| Compound | Symmetry | System | Theory | Remark | Formation energy with the Fermi level at midgap [eV] |
|---|---|---|---|---|---|
| CsRbNaScP2 | P-3 | Te on P's site, in the growth that favours it most | ML-r²SCAN+rVV10 with HSE06 band edges | further charges may be stable | 0.50 |
| Mo$_2$SeS$_3$ | P3m1 | P substitutional on Se, in the growth that favours it most | ML-r²SCAN+rVV10 with HSE06 band edges | further charges may be stable | 0.57 |
| strontium tellurate (SrTeO$_4$) | Pbcn | Cl substitutional on O, in the growth that favours it most | ML-r²SCAN with HSE06 band edges | further charges may be stable | 1.21 |
| K$_2$MgSnS$_4$ | I$\bar{4}$2m | S monovacancy, in the growth that favours it most | ML-r²SCAN with HSE06 band edges | further charges may be stable | 1.20 |
| AgBi$_5$S$_8$ | F$\bar{4}$3m | Bi monovacancy, in the growth that favours it most | ML-r²SCAN with HSE06 band edges | further charges may be stable | 0.83 |
| RaBi$_6$O$_4$(PO$_4$)$_4$ | P$\bar{1}$ | antisite Ra on the Bi sublattice, in the growth that favours it most | ML-r²SCAN with HSE06 band edges | further charges may be stable | 0.11 |
| germanium diselenide (GeSe$_2$) | P2$_1$/c | F substitutional on Se, in the growth that favours it most | ML-r²SCAN+rVV10 with HSE06 band edges | further charges may be stable | 1.18 |
| LuNbO4 | P2/c | interstitial Lu, in the growth that favours it most | ML-r²SCAN with HSE06 band edges | further charges may be stable | 1.92 |